# Machine-learning estimates for materials that may not exist

an ML model of the study of a defect (r2SCAN, against HSE06's band edges) predicts that a H interstitial defect in CaY$_2$O$_4$ in No. 227 (remark: further charges may be stable) has a defect formation energy for a midgap Fermi level, minimized over the allowed atomic chemical potentials of 1.08 eV. ML-r2SCAN with HSE06 band edges predicts that a vacancy on the S sublattice in K$_3$TlBi$_2$S$_6$ in No. 12 (growth conditions most conducive to defect formation) (remark: further charges may be stable) has a midgap formation energy of 0.59 eV. ML-r2SCAN+rVV10 with HSE06 band edges predicts that Se-site As in TiMnGe$_3$Se$_8$ in No. 2 (growth conditions most conducive to defect formation) (remark: further charges may be stable) has a midgap formation energy of 0.93 eV. ML-r2SCAN with HSE06 band edges predicts that S-site N in CuAlGeS$_4$ in No. 82 (growth conditions most conducive to defect formation) (remark: further charges may be stable) has a midgap formation energy of 2.15 eV.